Surrogate-model predictions

P6/mmm NbB2(0001) on Fm-3m DyH2(111) | ML-predicted r²SCAN+rVV10 | work of separation 3.25 J/m²
TiSi2(111) (Fddd)/ScPt3(110) stack | ML-predicted r²SCAN+rVV10 | work of separation 4.4 J/m²